Estimates for ideal, clean interfaces

Q: What does ML-r²SCAN+rVV10 give for C15 YRh2(100)/β-W(110)?
A: The ideal work of separation is 4.5 J m-2.

Task: estimate the ML-r²SCAN+rVV10 result for bcc niobium(111)/orthorhombic La3TaO7(110) (remark: this method failed a lab check: work of separation).
Answer: ideal work of separation 1.9 J m-2

Q: What does ML-r²SCAN+rVV10 give for hexagonal rhenium(0001)/face-centered cubic nickel(100)?
A: The ideal work of separation is 5.5 J m-2.

Q: What does ML-r²SCAN+rVV10 give for rutile iridium oxide (100)/orthorhombic barium iodide (001) (remark: this method failed a lab check: work of separation)?
A: The ideal work of separation is 1 J m-2.

Q: What does ML-r²SCAN+rVV10 give for orthorhombic divanadium carbide (111)/tetragonal boron arsenate (100) (remark: this method failed a lab check: work of separation)?
A: The ideal work of separation is 2.5 J m-2.

Q: What does ML-r²SCAN+rVV10 give for tetragonal scandium vanadate (100)/cubic tin telluride (110)?
A: The ideal work of separation is 0.5 J m-2.

Q: What does ML-r²SCAN+rVV10 give for orthorhombic platinum silicide (101)/hexagonal Ti2AlC(0001)?
A: The ideal work of separation is 4.5 J m-2.

Task: estimate the ML-r²SCAN+rVV10 result for Pbcn Mo2C(010) on Fm-3m Rb2S(111) (remark: this method failed a lab check: work of separation).
Answer: ideal work of separation 0.9 J m-2

Task: estimate the ML-r²SCAN+rVV10 result for silicon carbide (100) [F-43m]/tetragonal barium orthostannate (001).
Answer: ideal work of separation 2.2 J m-2

Q: What does ML-r²SCAN+rVV10 give for CsCl-type YbIn(110)/tetragonal Y2BiO2(001)?
A: The ideal work of separation is 2 J m-2.

Task: estimate the ML-r²SCAN+rVV10 result for D022 NbGa3(001)/cubic LaMg(110).
Answer: ideal work of separation 2.4 J m-2

Task: estimate the ML-r²SCAN+rVV10 result for hexagonal ruthenium(0001)/cubic Laves phase YNi2(111).
Answer: ideal work of separation 3.8 J m-2

Q: What does ML-r²SCAN+rVV10 give for monoclinic barium bismuthate (10-1)/tetragonal InGaAs2(100) [zincblende (110)]?
A: The ideal work of separation is 1.7 J m-2.

Task: estimate the ML-r²SCAN+rVV10 result for CuZn(110)/zircon-type hafnium silicate (101) (remark: this method failed a lab check: a work of adhesion's change between two substrates).
Answer: ideal work of separation 1.2 J m-2

Task: estimate the ML-r²SCAN+rVV10 result for hexagonal cobalt(10-10)/orthorhombic disilicon dinitride oxide (110) (remark: this method failed a lab check: work of separation).
Answer: ideal work of separation 1.9 J m-2

Task: estimate the ML-r²SCAN+rVV10 result for cubic lanthanum hexaboride (111)/CaCu5-type ThIr5(0001).
Answer: ideal work of separation 3.7 J m-2